1. Al(001)/WC-terminated W₂C(110) (ζ-Fe2N type) stack: ML-r²SCAN+rVV10 (remark: this method failed a lab check) work of separation 3.6 J/m^2
2. Hf(0001)/Ti-terminated PbTiO₃(100) (tetragonal perovskite type) stack: ML-r²SCAN+rVV10 (remark: this method failed a lab check) work of separation 2.9 J/m^2
3. Ba(110) on BaO-ended BaZrO3(001) (cubic perovskite structure): ML-r²SCAN+rVV10 (remark: this method failed a lab check) work of separation 0.7 J/m^2
4. Cu(001) on CaF2(111) (fluorite structure): ML-r²SCAN+rVV10 (remark: this method failed a lab check) work of separation 0.5 J/m^2
5. TiN(001) on WO3(001) (monoclinic tungsten trioxide structure): ML-r²SCAN+rVV10 (remark: this method failed a lab check) work of separation 1.3 J/m^2
6. TiAl(101) on CdF2(110) (fluorite structure): ML-r²SCAN+rVV10 (remark: this method failed a lab check) work of separation 2.2 J/m^2
7. Ag(001) on YF3(111) (β-YF3 structure): ML-r²SCAN+rVV10 (remark: this method failed a lab check) work of separation 0.5 J/m^2
8. Ru(0001)/LiYF₄(101) (scheelite type) stack: ML-r²SCAN+rVV10 (remark: this method failed a lab check) work of separation 0.6 J/m^2
9. Sr(111)/ZrC(110) (rock salt type) stack: ML-r²SCAN+rVV10 (remark: this method failed a lab check) work of separation 2.4 J/m^2
10. Pb(111) on ZnF2(110) (rutile structure): ML-r²SCAN+rVV10 (remark: this method failed a lab check) work of separation 0.4 J/m^2
11. Pt(111)/WSi-terminated W₅Si₃(110) (W5Si3 type) stack: ML-r²SCAN+rVV10 (remark: this method failed a lab check) work of separation 5.3 J/m^2
12. Ag(001)/TiC(110) (rock salt type) stack: ML-r²SCAN+rVV10 (remark: this method failed a lab check) work of separation 2.4 J/m^2
13. Rh(111)/ZrO₂(100) (polar orthorhombic hafnia structure) stack: ML-r²SCAN+rVV10 (remark: this method failed a lab check) work of separation 1.6 J/m^2
14. Sn(100)/B-terminated W₂B(001) (CuAl2 type) stack: ML-r²SCAN+rVV10 (remark: this method failed a lab check) work of separation 1.8 J/m^2
15. TiAl(101)/Nb₂O₅(111) (B-type pentoxide type) stack: ML-r²SCAN+rVV10 (remark: this method failed a lab check) work of separation 2.2 J/m^2
16. TiAl(101)/RuB₂(110) (ruthenium diboride type) stack: ML-r²SCAN+rVV10 (remark: this method failed a lab check) work of separation 4.2 J/m^2
17. Fe(110)/B-terminated MoB₂(0001) (rhombohedral MoB₂ type) stack: ML-r²SCAN+rVV10 (remark: this method failed a lab check) work of separation 4.7 J/m^2
18. Ni(111)/NiGe(111) (MnP type) stack: ML-r²SCAN+rVV10 (remark: this method failed a lab check) work of separation 3.3 J/m^2
19. Ni(001)/ZrC(110) (rock salt type) stack: ML-r²SCAN+rVV10 (remark: this method failed a lab check) work of separation 4.5 J/m^2
20. CoAl(110)/TaB(111) (CrB type) stack: ML-r²SCAN+rVV10 (remark: this method failed a lab check) work of separation 4.3 J/m^2
21. RuAl(110)/SnO2-terminated BaSnO₃(001) (cubic perovskite type) stack: ML-r²SCAN+rVV10 (remark: this method failed a lab check) work of separation 2.2 J/m^2
22. Pb(111)/Y₂Si₂O₇(110) (thortveitite type) stack: ML-r²SCAN+rVV10 (remark: this method failed a lab check) work of separation 0.5 J/m^2
23. Rh(111)/B-terminated VB₂(0001) (aluminium diboride type) stack: ML-r²SCAN+rVV10 (remark: this method failed a lab check) work of separation 4.7 J/m^2
24. Os(0001)/Ta-terminated Ta₂AlC(0001) (211 MAX type) stack: ML-r²SCAN+rVV10 (remark: this method failed a lab check) work of separation 6.4 J/m^2